Machine-learning estimates, not calculations

α-quartz SiO2, Fe in place of one Si atom paired with Sn in place of one Si atom by estimated HSE06 → binding energy (positive if they attract) (Fe_Si(-1) + Sn_Si(0) → Fe_Si–Sn_Si(-1)) 0.03 eV
bulk hexagonal BN, N_B-Li_i pair by surrogate HSE06 (remark: shallow levels aren't counted) → energy of the -1/-2 transition above the valence band top 5.51 eV
beta-Ga2O3 [C2/m], Y on Ga's site next to interstitial N by ML-predicted HSE06 (remark: shallow levels aren't counted) → transition level for +1/0 relative to the VBM 2.3 eV
zinc-blende GaP [F-43m], hydrogen interstitial beside gallium substituting for phosphorus by ML-HSE06 (remark: shallow levels aren't counted) → thermodynamic charge transition level (+1/0) from the valence band 0.47 eV
monoclinic HfO2, one Sn atom in place of a host Hf atom directly beside a single P atom replacing Hf by ML-predicted HSE06 (remark: shallow levels aren't counted) → ε(-3/-5) − E_V 5.42 eV
4H-SiC, one F atom in place of a host C atom adjacent to Ni at a site normally held by Si by ML-predicted HSE06 → fixed-charge binding energy (q = +2) 2.73 eV
LaAlO3 [R-3c], migration of interstitial Mo, rhombohedral, charge +1 by surrogate r2SCAN → diffusion barrier 1.65 eV
wurtzite AlN, C_Al–V_Al pair [-2] by surrogate HSE06 → migration energy 2.87 eV
zinc-blende GaAs, Be-on-Ga substitution in the first coordination shell of Mn on the Ga sublattice by ML-estimated HSE06 → energy released by the reaction Be_Ga(-1) + Mn_Ga(+1) → Be_Ga–Mn_Ga(0) 0.26 eV
GaN, Re(Ga) diffusing via V(Ga) in the -2 charge state, wurtzite by ML-estimated r2SCAN → long-range migration barrier 2.66 eV
zincite (ZnO), Zr on Zn's site next to interstitial Ni by surrogate HSE06 → pair binding energy for a Fermi level at mid-gap -0.99 eV
hexagonal La2O3, nearest-neighbour configuration of Al occupying one La site and a single Ti atom replacing La by surrogate HSE06 → binding energy (positive if they attract) (Al_La(0) + Ti_La(+1) → Al_La–Ti_La(+1)) 0.31 eV
ZnTe, Bi_i [+3], zinc-blende by estimated r2SCAN → diffusion barrier 1.38 eV
C [Fd-3m], Mn interstitial with Mn substituting for C as its nearest neighbour by ML-estimated HSE06 (remark: shallow levels aren't counted) → position of the 0/-1 level above the VBM 5.08 eV
diamond cubic Si, S_Si-Cr_i complex by ML-predicted HSE06 (remark: shallow levels aren't counted) → location of ε(+2/+1) above the valence band edge 0.1 eV
ZB InP, nearest-neighbor pair of a phosphorus atom at an interstitial site and substitutional boron on the indium sublattice by estimated HSE06 → binding energy (positive if they attract) (B_In(0) + P_i(+3) → B_In–P_i(+3)) 0.93 eV
baddeleyite (ZrO2), 1NN complex of Be occupying one Zr site with Ba at a site normally held by Zr by estimated HSE06 → binding energy (positive if they attract) (Fermi level at the conduction band's bottom) 0.28 eV
Cu [Fm-3m], Zn_Cu bound to a nearest-neighbour Cu vacancy, fcc by estimated r2SCAN → rate-limiting migration barrier 0.83 eV
Cu2O [Pn-3m], La on interstitial sites in charge state +3, cuprite by ML-predicted r2SCAN → hopping barrier for long-range diffusion 0.71 eV
alpha-Al2O3 [R-3c], Ca in place of one Al atom paired with a W_Al substitution by ML-estimated HSE06 → charge-neutral pair binding energy 4.81 eV
SnO2 [P42/mnm], I hopping via vacancies, rutile, on O's site, paired with a vacancy of O, charge +3 by ML-predicted HSE06 → activation energy for migration 2.45 eV
crystalline InGaZnO4, with Ga and Zn ordered in rows, substitutional Ba on the Zn site immediately neighbouring one Ta atom in place of a host In atom by ML-HSE06 (remark: shallow levels aren't counted) → E(+3/+2) − E_VBM 0.01 eV
zircon, ZrSiO4, 0 state of Pt in interstitial configuration by ML-HSE06 → rate-limiting migration barrier 0.57 eV
WSe2, Zr interstitial carrying total charge +1, bulk 2H by ML-r2SCAN → long-range migration barrier 1.73 eV